Estimates, from a fitted model

For each compound: ML-estimated linear thermal expansivity [10⁻⁶/K]; ML-estimated Debye temperature [K]; ML-estimated Young's modulus [GPa]
Pnma CsSrI3 38.6, 111, 15.5
H2BiCl5O20 31.2, 243, 26.8
CaEu(TiO3)2 10.5, 562, 242
Yb₂Pt 16.2, 162, 58
BaCoEu₂O₅ 11.1, 332, 137
Sr₃Mn₇As₄O₂₃ 9.1, 387, 96
Sr₆Nd₂Ti₄O₁₇ 10.4, 476, 199
PN 9.7, 528, 138
Ba₃Al₂Si₆O₁₈ 8.3, 489, 117
Zr₃Co₂N₆ 8.3, 502, 255
TiCl 21.6, 301, 63
PbSe4Ti 14.7, 172, 41.1
Ti₃SnO₈ 6.9, 692, 272
BaBe₁.₉₇Zn₀.₀₃N₂ 9.3, 460, 145
NaYb(WO₄)₂ 9.8, 368, 137
Sn₂SAu 15.7, 171, 52
Pnma Ca0.57Eu0.43ZrO3 8.4, 517, 206
FeB₆ 7.4, 1107, 456
V₀.₀₁ZnP₀.₀₃O 5.1, 419, 116
Cs₀.₉₈Ba₀.₀₂ 60.7, 40.4, 1.93
ZrBr₄ 29.2, 127, 16.0
Sm₀.₉₁Sr₀.₀₉MnO₃ 9.5, 456, 177
Ba₂O 26.2, 124, 15.7
Si(BrO₃)₄ 36.2, 276, 41.5